Estimates, from a fitted model

For each compound: ML-estimated volume per atom [Å³]; ML-estimated formation enthalpy [eV per atom]; ML-estimated incompressibility [gigapascals]; ML-estimated melting point [kelvins]; ML-estimated highest phonon frequency [cm⁻¹]
CEr2F2 is 14.50 -2.7 106 1900 550
Ca2CoSi3O9 is 12.07 -3.0 103 1600 1100
Al3PH6BaSO14 (R3m) is 9.55 -2.3 69 1000 2600
As4Hf2Ni4Zr is 15.74 -0.78 141 1700 290
Na2ScSi2O6F is 12.38 -3.2 86 1500 1100
B3S9ScSr3 (P63cm, No. 185) is 21.4 -1.5 40.3 1200 920
PbC2I3Cl4O2 is 29.3 -0.69 10.4 440 1500
CsF12Fe3Sr is 15.11 -2.9 40.5 980 660